ML-DFT (r2SCAN) predicts that rhombohedral ZnHfTi3O9 in #148 has a bulk modulus of 198 GPa. ML-HSEsol gives Sb2P2S6 in Cmc21 (remark: without LO-TO splitting) a maximum zone-center phonon frequency (no LO-TO splitting) of 560 cm-1. ML-DFT (r2SCAN) predicts that monoclinic ordered In0.5Ga0.5O2 in #13 (at 300 K) has a lattice thermal conductivity without isotope scattering of 9.9 W/(m·K). ML-DFT (r2SCAN) gives a solid solution of chromium in palladium at a temperature of 850 K a grain boundary segregation free energy of -0.05 eV. ML-r2SCAN+rVV10 predicts that amorphous Zn48Sn20Mg21Ga11 oxide (remark: a learned potential made the glass) has a density of 5.39 g/cc. ML-r2SCAN+rVV10 with HSE06 band edges predicts that CuPd(110) on SnO2(110) (rutile structure) has a barrier height ΦBn of 0.04 eV. ML-r2SCAN+rVV10 with HSE06 band edges predicts that RbLaO2 (0001)/beryllium sulfide (111)B has a barrier height for holes going from the film to the substrate of 2.59 eV. ML-DFT (r2SCAN) predicts that triclinic KGaAs2O7 in #2 has a hole effective mass of 7.3 mₑ. ML-r2SCAN+rVV10 predicts that InCoBiSb2Rh2 in P-3m1 has a heat of formation of -0.24 eV atom⁻¹. ML-r2SCAN+rVV10 gives a (11-21)-oriented trigonal Ba8Pt3S5 surface in #164 an ionization energy of 3.83 eV. ML-DFT (r2SCAN) gives a neutral missing oxygen atom in orthorhombic Bi2GeO5 in #63 (O-rich) a formation energy of 2.91 eV. ML-DFT (r2SCAN) gives hexagonal FeHoN2 in #186 (at 300 K) a lattice thermal conductivity without isotope scattering of 21.1 W/(m·K).